Within ML-r2SCAN, Ga2Zn6La (space group P4/mmm) is found to have a modulus of elasticity of 111 GPa. Within ML-r2SCAN, Ag4Ni15V (space group P4/mmm) is found to have a modulus of elasticity of 197 GPa. Within ML-r2SCAN, GaRu2P (space group P21) is found to have a modulus of elasticity of 243 GPa. ZrAgN2 (space group Pnma) was studied in ML-r2SCAN, where its modulus of elasticity equals 137 GPa. Within ML-r2SCAN, Al4Mn (space group R-3m) is found to have a modulus of elasticity of 160 GPa. Within ML-r2SCAN+rVV10, Sr2SeF2 (space group I4/mmm) is found to have a modulus of elasticity of 75 GPa. Y2Er4Te6O3 (space group P2/c) was studied in ML-r2SCAN, where its modulus of elasticity equals 69 GPa. Within ML-r2SCAN, Ni4TmB4 (space group P42/nmc) is found to have a modulus of elasticity of 261 GPa. Pt6Cu12Cr3Mn3C2 (space group P-1) was studied in ML-r2SCAN, where its modulus of elasticity equals 181 GPa. Within ML-r2SCAN, B5IrTe6 (space group P-4m2) is found to have a modulus of elasticity of 149 GPa. Pd6YFrSe8 (space group Pm-3) was studied in ML-r2SCAN, where its modulus of elasticity equals 67 GPa. ZrPtCu2 (space group P4/nmm) was studied in ML-r2SCAN, where its modulus of elasticity equals 121 GPa.